Estimates, from a fitted model

For each compound: ML-estimated a lattice parameter [Å]; ML-estimated bulk modulus B [GPa]; ML-estimated melting point [kelvin]
As$_{2}$PdSe$_{6}$ [P-31m, #162] 6.123, 28.7, 743
Co$_{17}$S$_{2}$ [R-3m, #166] 7.61, 173, 1546
AgErP$_{2}$Zn [P-3m1, #164] 4.065, 78, 1473
Cs2TiCu2S4 [P42/mcm] 5.644, 34.0, 1362
Cl$_{6}$H$_{8}$N$_{2}$Re [P4/mnc, #128] 8.56, 15.4, 477
Li$_{3}$Ca$_{0.8}$Sr$_{0.2}$MnN$_{3}$ [R-3, #148] 5.953, 79, 1349
Fe$_{2}$Cu$_{0.44}$Ni$_{0.56}$O$_{4}$ [Fd-3m, #227] 8.46, 174, 1606
Cs3I2Br9 [P63/mmc] 9.30, 9.9, 721